Estimates for ideal, clean interfaces

formula & theory & W$_{sep}$ [J/m²] \\
\hline
Cmcm SrSn(010) on Pmmn TaNi3(100) & estimated r2SCAN+rVV10 & 1.9 \\
hexagonal Si$_3$N$_4$(10$\bar{1}$0)/ScBO$_3$(10$\bar{1}$4) stack & estimated r2SCAN+rVV10 & 1.6 \\